Surrogate-model predictions for materials that may not exist (not first-principles results).

We ran ML-r2SCAN on the yttrium copper gallium oxide YCu<sub>8</sub>Ga<sub>7</sub>O<sub>16</sub> [C2/m] and found that its modulus of elasticity in shear is 57 GPa.